# Output of a DFT surrogate for known or invented materials

ML-r²SCAN predicts that AlAu₂Pd₄ (P1) has a states at the Fermi level of 0.33 per eV per atom. ML-r²SCAN gives Th₇Si₃ (P6₃mc) a states at the Fermi level of 0.9 per eV per atom. ML-r²SCAN gives Ni5V6Si (Cmmm) a states at the Fermi level of 0.8 per eV per atom. ML-r²SCAN gives Nb₃Ta₆Te₂Se₃ (P2₁/m) a states at the Fermi level of 0.50 per eV per atom. ML-r²SCAN gives Ni₄Zn₁₂Sc₅Zr₁₁ (P2₁/m) a states at the Fermi level of 0.67 per eV per atom. ML-r2SCAN+rVV10 gives Sn7Ca3 (Cmmm) a states at the Fermi level of 0.41 per eV per atom. ML-r²SCAN gives Mg₄Ti₂Al₄Si₈Pd₃Pt₉ (C2/m) a states at the Fermi level of 0.31 per eV per atom. ML-r²SCAN predicts that ZnCu₂Ir₄ (Cmmm) has a states at the Fermi level of 0.64 per eV per atom. ML-r²SCAN predicts that NiAuSc (P4/mmm) has a states at the Fermi level of 0.51 per eV per atom. ML-r²SCAN predicts that In₂LaSb₂ (P-3m1) has a states at the Fermi level of 0.41 per eV per atom. ML-r²SCAN gives MgNiCuGa (F-43m) a states at the Fermi level of 0.35 per eV per atom. ML-r²SCAN gives Al₃RhLa₂ (R-3m) a states at the Fermi level of 0.53 per eV per atom. ML-r²SCAN gives Cr₂GaSe₄ (Fd-3m) a states at the Fermi level of 0.32 per eV per atom. ML-r²SCAN gives CaBa₈ (I4/mmm) a states at the Fermi level of 1.0 per eV per atom. ML-r2SCAN+rVV10 predicts that Sc₁₀Sb₂Te₅Se₅ (Ima2) has a states at the Fermi level of 0.43 per eV per atom. ML-r²SCAN gives CuGeS2 (P2/m) a states at the Fermi level of 0.21 per eV per atom.